Approximate values from a learned model for materials that may not exist.

non-crystalline MgO-Al2O3-Sc2O3 (29.4 mol% Al2O3 and 10.5 mol% Sc2O3, balance MgO) / ML-r²SCAN (remark: a learned potential made the glass) / estimated E_g including tail states 3.85 eV